Learned estimates of DFT results for possibly hypothetical materials (not first-principles results):

ML-r2SCAN+D3 run on amorphous Ge–As–Sb–Te–S (14 at.% Ge, 16 at.% As, 32 at.% Sb, 14 at.% Te and 24 at.% S) (remark: a learned potential made the glass) finished: predicted bandgap without tail states = 1.19 eV
ML-DFT-HSE06 run on amorphous Si₀.₅₃Ti₀.₃₄Mg₀.₁₃Ox (remark: a learned potential made the glass) finished: predicted energy gap including band tails = 4.41 eV
ML-DFT-r2SCAN run on amorphous Si-Ta-Ti-O-N (cation ratio Si:Ta:Ti = 66:22:12, N/(N+O) = 0.31) (remark: a learned potential made the glass) finished: predicted energy gap including band tails = 2.16 eV
ML-DFT-HSE06 run on amorphous Al₀.₄₈Te₀.₄₆La₀.₀₆Ox (remark: a learned potential made the glass) finished: predicted energy gap including band tails = 3.99 eV
ML-DFT-HSE06 run on amorphous Si₀.₃₄Ta₀.₃₅Y₀.₃₁Ox (remark: a learned potential made the glass) finished: predicted energy gap including band tails = 5.11 eV
ML-DFT-HSE06 run on amorphous Si–As–Sb–Te (21 at.% Si, 9 at.% As, 20 at.% Sb and 50 at.% Te) (remark: a learned potential made the glass) finished: predicted bandgap without tail states = 1.51 eV
ML-r2SCAN+D3 run on amorphous Ge–Sb–Te–Se (32 at.% Ge, 5 at.% Sb, 38 at.% Te and 25 at.% Se) (remark: a learned potential made the glass) finished: predicted bandgap without tail states = 1.11 eV
ML-DFT-HSE06 run on amorphous Si-Y-Al-O-N (cation ratio Si:Y:Al = 56:35:9, N/(N+O) = 0.31) (remark: a learned potential made the glass) finished: predicted energy gap including band tails = 4.51 eV
ML-DFT-r2SCAN run on amorphous Si-Sc-O-N (cation ratio Si:Sc = 88:12, N/(N+O) = 0.22) (remark: a learned potential made the glass) finished: predicted energy gap including band tails = 3.41 eV
ML-DFT-HSE06 run on amorphous As–Sb–Se–S (6 at.% As, 17 at.% Sb, 31 at.% Se and 46 at.% S) (remark: a learned potential made the glass) finished: predicted bandgap without tail states = 1.91 eV
ML-DFT-HSE06 run on amorphous Si-Y-O-N (cation ratio Si:Y = 66:34, N/(N+O) = 0.21) (remark: a learned potential made the glass) finished: predicted energy gap including band tails = 4.73 eV
ML-DFT-HSE06 run on amorphous Si61Y30Ca9 oxynitride with 7% N (remark: a learned potential made the glass) finished: predicted energy gap including band tails = 5.09 eV
ML-r2SCAN+D3 run on amorphous Ge–As–Se–S (19 at.% Ge, 24 at.% As, 3 at.% Se and 54 at.% S) (remark: a learned potential made the glass) finished: predicted bandgap without tail states = 2.14 eV
ML-r2SCAN+D3 run on amorphous Ge–Te–Se (12 at.% Ge, 20 at.% Te and 68 at.% Se) (remark: a learned potential made the glass) finished: predicted bandgap without tail states = 1.37 eV
ML-DFT-r2SCAN run on amorphous Si-Mg-Y-O-N (cation ratio Si:Mg:Y = 66:25:9, N/(N+O) = 0.39) (remark: a learned potential made the glass) finished: predicted energy gap including band tails = 3.43 eV
ML-DFT-r2SCAN run on amorphous Mg46La44As10 oxide (remark: a learned potential made the glass) finished: predicted energy gap including band tails = 3.64 eV
ML-DFT-HSE06 run on amorphous Ge–As–Se (37 at.% Ge, 9 at.% As and 54 at.% Se) (remark: a learned potential made the glass) finished: predicted bandgap without tail states = 1.96 eV
ML-r2SCAN+D3 run on amorphous Ga–Ge–Se–S (21 at.% Ga, 33 at.% Ge, 18 at.% Se and 28 at.% S) (remark: a learned potential made the glass) finished: predicted bandgap without tail states = 1.63 eV
ML-DFT-r2SCAN run on amorphous Si55Al32Mg13 oxide (remark: a learned potential made the glass) finished: predicted energy gap including band tails = 4.49 eV
ML-r2SCAN+D3 run on amorphous Sb–Se–S (35 at.% Sb, 16 at.% Se and 49 at.% S) (remark: a learned potential made the glass) finished: predicted bandgap without tail states = 1.40 eV
ML-DFT-HSE06 run on amorphous Si-Ta-O-N (cation ratio Si:Ta = 65:35, N/(N+O) = 0.1) (remark: a learned potential made the glass) finished: predicted energy gap including band tails = 4.01 eV
ML-DFT-HSE06 run on amorphous Ge₀.₄₈Sr₀.₄₆La₀.₀₆Ox (remark: a learned potential made the glass) finished: predicted energy gap including band tails = 4.74 eV
ML-DFT-r2SCAN run on amorphous Sb72Ti28 oxide (remark: a learned potential made the glass) finished: predicted energy gap including band tails = 2.61 eV
ML-DFT-r2SCAN run on amorphous Al57Y26Si17 oxide (remark: a learned potential made the glass) finished: predicted energy gap including band tails = 4.39 eV